Calculated results with some random noise added

Task: estimate the approximate HSE06 result for the nearest-neighbour pair of the In_Sn substitutional defect and Nb substituting for Sn in rutile SnO2.
Answer: binding energy with pair and constituents neutral 3.37 eV

Q: What does approximate HSE06 give for a complex of Mg on the Si site and interstitial O in 4H-SiC?
A: The neutral binding energy is 2.21 eV.

Task: estimate the approximate HSE06 result for Ga on Al's site next to O on N's site in wurtzite AlN.
Answer: neutral complex dissociation energy 0.87 eV

Q: What does approximate HSE06 give for Be at a Ga site paired with substitutional S on the O sublattice in β-Ga2O3?
A: The fixed-charge binding energy (q = +1) is 1.73 eV.

Task: estimate the approximate HSE06 result for the nearest-neighbour configuration of a single Zn atom replacing Si and the Sn-on-Si substitution in silicon.
Answer: binding energy (positive if they attract) (Sn_Si(0) + Zn_Si(-1) → Sn_Si–Zn_Si(-1)) 0.62 eV

Q: What does approximate HSE06 give for Al on the Si site paired with an Al_Si substitution in zircon (ZrSiO4)?
A: The energy lowering upon pairing, Al_Si(-1) + Al_Si(-1) → Al_Si–Al_Si(-2) is -0.21 eV.

Task: estimate the approximate HSE06 result for the Na_Ca-F_i pair in fluorite CaF2.
Answer: binding energy, neutral complex from neutral partners -0.18 eV

Q: What does approximate HSE06 give for a single H interstitial adjacent to interstitial H in MgO in Fm-3m?
A: The pair binding energy at total charge 0 is 2.6 eV.

Task: estimate the approximate HSE06 result for a complex of Y at a site normally held by Zr and a single Ca atom replacing Zr at nearest-neighbour separation in monoclinic ZrO2 (remark: the host may rearrange around Ca_Zr–Y_Zr(0); the host may rearrange around Ca_Zr(0); the host may rearrange around Y_Zr(+1)).
Answer: pair binding energy for a Fermi level at the host's own trapped hole's level 0.52 eV

Task: estimate the approximate HSE06 result for one Ti atom in place of a host Hf atom immediately neighbouring Sc substituting for Hf in polar orthorhombic HfO2 (remark: the host may rearrange around Sc_Hf–Ti_Hf(+2); the host may rearrange around Sc_Hf(+1); the host may rearrange around Ti_Hf(+2)).
Answer: binding energy for E_F pinned at the host's own trapped hole's level -0.31 eV

Q: What does approximate HSE06 give for Mg occupying one Ga site and Mg substituting for Ga side by side in hexagonal GaN?
A: The pair binding energy (Mg_Ga(-1) + Mg_Ga(-1) → Mg_Ga–Mg_Ga(-2)) is -0.67 eV.

Task: estimate the approximate HSE06 result for a Zr_Sc substitution beside substitutional F on the O sublattice in bixbyite Sc2O3.
Answer: Fermi-level-dependent binding energy at the host's own trapped hole's level -0.53 eV